# Estimates from a network trained on simulations for materials that may not exist

Q: What does ML-r2SCAN+rVV10 give for non-crystalline La2O3-HfO2-Bi2O3 (molar ratio 33.1:52.9:14) (remark: a learned potential made the glass)?
A: The modulus of elasticity is 85 GPa.